Rough figures, taken from calculations and perturbed at random.

This section concerns interstitial titanium diffusion in InP (F-43m, zinc-blende, charge state +4), whose migration energy (E_m) for three-dimensional transport in approximate DFT-r2SCAN is 2.58 eV.
For the migration energy (E_m) for three-dimensional transport for interstitial antimony diffusion in Y3Al5O12 (Ia-3d, garnet, charge state +5) (remark: In r2SCAN a form with the displaced host atom further from the guest, or the host further rearranged, lies up to 0.6 eV below the lowest compact form), the approximate DFT-r2SCAN value is about 2.59 eV.
The approximate DFT-r2SCAN number for the migration energy (E_m) for three-dimensional transport of interstitial cobalt diffusion in MgO (Fm-3m, rock-salt, charge state 0, unpaired electrons: 1) is about 0.4 eV.
Approximate DFT-HSE06 puts the migration energy (E_m) for three-dimensional transport for interstitial iron diffusion in BAs (F-43m, zinc-blende, charge state 0, unpaired electrons: 2) at about 2.31 eV.
Result for interstitial lanthanum diffusion in YF3 (Pnma, orthorhombic, charge state +3) (remark: In r2SCAN a form with the displaced host atom further from the guest, or the host further rearranged, lies up to 0.4 eV below the lowest compact form), approximate DFT-r2SCAN level, migration barrier in the (1 0 0) plane: about 1.54 eV.
Here the migration energy (E_m) for three-dimensional transport for interstitial boron diffusion in GaSb (F-43m, zinc-blende, charge state +1) is given by approximate DFT-r2SCAN as about 0.6 eV.
As for interstitial tin diffusion in ordered In0.5Ga0.5As (P-4m2, ordered zinc-blende, charge state +2) (remark: In r2SCAN a form with the displaced host atom further from the guest, or the host further rearranged, lies up to 0.1 eV below the lowest compact form), the migration barrier in the (0 0 1) plane with approximate DFT-r2SCAN comes out at 0.67 eV.
The approximate DFT-r2SCAN prediction for the migration barrier in the (0 0 1) plane of interstitial chlorine diffusion in ordered In0.5Ga0.5As (P-4m2, ordered zinc-blende, charge state +1) is about 1.45 eV.
For the migration energy (E_m) for three-dimensional transport for titanium-vacancy-assisted migration of titanium-site tin in TiO2 (I4_1/amd, anatase, charge state -4) (remark: The r2SCAN search in 96 sites also met a path whose top is at only about 2.1 eV), the approximate DFT-HSE06 value is 2.92 eV.
Checked the approximate DFT-HSE06 migration energy (E_m) for three-dimensional transport for interstitial phosphorus diffusion in GaSb (F-43m, zinc-blende, charge state -1) (remark: The final single points moved r2SCAN's barrier by +0.25 eV, so it depends on the k-points, or on which electronic state a run finds) and got 0.98 eV.
In this work, the migration barrier E_m in the [0 1 0] direction for Ge migration by the vacancy mechanism in NiSi (Pnma, orthorhombic, on Ni's site, paired with a vacancy of Ni) at the approximate DFT-r2SCAN level is about 2.82 eV.
For Mn migration by the interstitial mechanism in BN (P63/mmc, hexagonal, charge 0, unpaired electrons: 3), the migration barrier in the (0 0 1) plane at the approximate DFT-r2SCAN level of theory is about 0.84 eV.
Within approximate DFT-r2SCAN, the migration energy (E_m) for three-dimensional transport for Cl migration by the interstitial mechanism in GaN (P63mc, wurtzite, charge +1) comes to 0.65 eV.
As for interstitial antimony diffusion in ZnO (P6_3mc, wurtzite, charge state +3) (remark: In r2SCAN a form with the displaced host atom further from the guest, or the host further rearranged, lies up to 0.3 eV below the lowest compact form), the migration barrier in the (0 0 1) plane with approximate DFT-r2SCAN comes out at about 0.67 eV.
Using approximate DFT-r2SCAN, we find that the migration barrier E_m in the [0 1 0] direction for Sb migration by the interstitial mechanism in InGaZnO4 (P2/m, ordered crystalline, charge +3) (remark: In r2SCAN a form with the displaced host atom further from the guest, or the host further rearranged, lies up to 0.3 eV below the lowest compact form) is about 1.16 eV.
Estimated migration barrier E_m in the [1 0 1] direction for interstitial titanium diffusion in ZrO2 (P2_1/c, monoclinic, charge state +4) (approximate DFT-r2SCAN): 2.1 eV.
The table lists the approximate DFT-r2SCAN migration energy (E_m) for three-dimensional transport for interstitial magnesium diffusion in Sc2O3 (Ia-3, bixbyite, charge state +2) (remark: 1 of the search's elastic bands or relaxations gave no result, which could hide a lower path) as about 2.25 eV.
Estimated migration energy (E_m) for three-dimensional transport for interstitial nickel diffusion in ZnS (F-43m, zinc-blende, charge state 0) (approximate DFT-HSE06): about 0.7 eV.
